Estimates for ideal, clean interfaces

Pmmn RuB2(100) on P63/mcm Hf5Si3(0001) / ML-predicted r²SCAN+rVV10 / work of separation 3.95 J/m2
P-3m1 SrZn2P2 (0001) deposited on P2_1/m HfS3 (001) / ML-predicted r²SCAN+rVV10 / work of separation 0.43 J/m2
P42/mnm TiO2(100) on I4/mcm CsN3(112) / ML-predicted r²SCAN+rVV10 / work of separation 0.58 J/m2
Im-3m Mo (100) deposited on Im-3m W (111) / ML-predicted r²SCAN+rVV10 / work of separation 5.7 J/m2
W (110)/MoO2 (−101) stack / ML-predicted r²SCAN+rVV10 (remark: this method has passed no lab check, and failed one on pairs that react) / work of separation 3.24 J/m2
P6/mmm BaAg5 (11-21) deposited on F-43m CuCl (110) / ML-predicted r²SCAN+rVV10 (remark: this method failed a lab check: work of separation) / work of separation 1.29 J/m2
P6_3/mmc ZrNi3 (10-11) deposited on C2/c BiVO4 (11-1) / ML-predicted r²SCAN+rVV10 (remark: this method failed a lab check: work of separation) / work of separation 3.26 J/m2
P6_3/mmc WB2 (0001) deposited on R-3m Ba2NF (10-14) / ML-predicted r²SCAN+rVV10 (remark: this method failed a lab check: work of separation) / work of separation 2 J/m2